# Neural-network predictions for possibly hypothetical materials (not calculations)

Calculations on Fm-3m LuN(100) on Pm-3m SrTiO3(110) with ML-r²SCAN+rVV10 yield a dipole potential step across the interface of -0.41 eV.
With ML-r2SCAN, we obtain for CoRh2S4 (C2/m) a D(E_F) of 0.170 per eV per atom.
Calculations on Fe8Co8NiIr3 (F222, #22) with ML-r2SCAN yield a Fermi-level spin polarization magnitude of 52.8 %.
Calculations on K3Pb2TaO6 (P-3m1) with ML-r2SCAN yield an in-plane (ab) hole effective mass of 1.28 m_0.
Calculations on Li3AlB4O9 (P21/m) with ML-r2SCAN yield an electronic band gap at the r2SCAN level without SOC of 6.46 eV.
Calculations on La12Mg4Al3GaO28 (P-1, #2) with ML-r²SCAN+rVV10 shifted to the HSE06 gap yield a real part of the refractive index for E ∥ c at 589 nm of 2.02.
Calculations on LuGaSe3 (Pm-3m, #221) with ML-HSE06 yield a below-gap reflectance of 0.195.
With ML-r2SCAN, we obtain for Pd3CoPt2Zn2Al (Amm2) a reflectance (λ = 650 nm) of 62.6 %.